Surrogate-model predictions

compound & symmetry & case & method & remark & result \\
\hline
zinc-blende GaAs & F-43m & Sn on Ga's site next to Zr on Ga's site & ML-HSE06 & shallow levels aren't counted & (+2/0) CTL above the VBM 1.34 eV \\
bixbyite O₃Y₂ & Ia3̄, no. 206 & vacancy-mediated iodine diffusion on the oxygen sublattice, q=+3 & estimated HSE06 & - & migration barrier 2.29 eV \\
HfO2 & Pca21 & N on O's site next to Sc on Hf's site & ML-estimated HSE06 & - & binding energy of the complex ((N_{O}–Sc_{Hf})• formed from N_{O}•• + Sc_{Hf}′, > 0 is attractive) 0.7 eV \\
HfO₄Zr & Pc, no. 7 & Zr_{O}–Y_{Zr} pair, compositionally ordered alloy & ML-estimated HSE06 & - & binding energy of the complex ((Y_{Zr}–Zr_{O})′ formed from Y_{Zr}′ + Zr_{O}×, > 0 is attractive) 0.26 eV \\
β-N₄Si₃ & - & Sr_{Si}–P_{N} pair & ML-estimated HSE06 & - & binding energy of the complex ((P_{N}–Sr_{Si})′ formed from P_{N}× + Sr_{Si}′, > 0 is attractive) 1.1 eV \\
diamond cubic Si & Fd-3m & Ag on Si's site next to Zn on Si's site & ML-estimated HSE06 & - & binding energy of the complex (Fermi energy at mid-gap, > 0 is attractive) 1.69 eV \\
Cu₂O & Pn3̄m, no. 224 & I_{O}–Fe_{Cu} pair & ML-estimated HSE06 & - & binding energy of the complex (Fermi energy at the conduction band edge, > 0 is attractive) 0.46 eV \\
wurtzite AlN & P63mc & P on N's site next to Sn on Al's site & estimated HSE06 & shallow levels aren't counted & (+2/+1) CTL below the CBM 5.36 eV \\
rock-salt MgO & Fm3̄m, no. 225 & vacancy-mediated chlorine diffusion on the oxygen sublattice, q=+3 & ML-predicted r2SCAN & - & migration barrier 2.27 eV \\
alpha-GaN & - & V_{N}–V_{N} pair & ML-predicted HSE06 & shallow levels aren't counted & (+2/+1) CTL above the VBM 2.4 eV \\
cubic In₂O₃ & - & Fe_{In}–C_{O} pair & surrogate HSE06 & - & binding energy of the complex ((C_{O}–Fe_{In})• formed from C_{O}•• + Fe_{In}′, > 0 is attractive) 1.91 eV \\
rhombohedral AlLaO₃ & R3̄c, no. 167 & interstitial manganese (Mnᵢ) diffusion, q=+3 & surrogate r2SCAN & - & migration barrier 1.56 eV \\
monoclinic Ga₂O₃ & - & Fᵢ–Br_{O} pair & estimated HSE06 & - & binding energy of the complex (neutral defects, > 0 is attractive) 3.62 eV \\
BN & F4̄3m, no. 216 & O_{N}–F_{N} pair & ML-HSE06 & - & binding energy of the complex (neutral defects, > 0 is attractive) 1.38 eV \\
4H-CSi & P6₃mc, no. 186 & Sc_{C}–Cl_{C} pair & ML-predicted HSE06 & - & binding energy of the complex ((Cl_{C}–Sc_{C})• formed from Cl_{C}•• + Sc_{C}′, > 0 is attractive) 1.26 eV \\
alpha-Al₂O₃ & R3̄c, no. 167 & Mnᵢ–Be_{Al} pair & ML-estimated HSE06 & shallow levels aren't counted & (+2/+1) CTL above the VBM 2.45 eV \\
O₄SiZr & I4₁/amd, no. 141 & V_{Zr}–Te_{O} pair & ML-predicted HSE06 & - & binding energy of the complex ((Te_{O}–V_{Zr})′′ formed from Te_{O}× + V_{Zr}′′, > 0 is attractive) 4.91 eV \\
ZrO2 & P21/c & Se migration by the interstitial mechanism, monoclinic, charge +2 & ML-predicted HSE06 & - & migration barrier 2.51 eV \\
zircon-type HfO₄Si & - & Zr_{Hf}–W_{Hf} pair & ML-predicted HSE06 & - & binding energy of the complex ((W_{Hf}–Zr_{Hf})•• formed from W_{Hf}•• + Zr_{Hf}×, > 0 is attractive) -0.08 eV \\
GaInO₄Zn & P2/m, no. 10 & Si_{Ga}–Re_{In} pair, compositionally ordered alloy & ML-HSE06 & shallow levels aren't counted & (+3/+2) CTL above the VBM 1.95 eV \\
diamond (C) & - & Naᵢ–Naᵢ pair & estimated HSE06 & - & binding energy of the complex (neutral defects, > 0 is attractive) 0.79 eV \\
zinc-blende AlAs & F-43m & interstitial Co next to interstitial N & ML-HSE06 & shallow levels aren't counted & (+1/0) CTL above the VBM 0.38 eV \\
c-AsB & - & V_{B}–Sr_{B} pair & estimated HSE06 & - & binding energy of the complex (Fermi energy at mid-gap, > 0 is attractive) 1.72 eV \\
zinc-blende CdTe & F4̄3m, no. 216 & interstitial lanthanum (Laᵢ) diffusion, q=+1 & ML-estimated r2SCAN & - & migration barrier 1.02 eV \\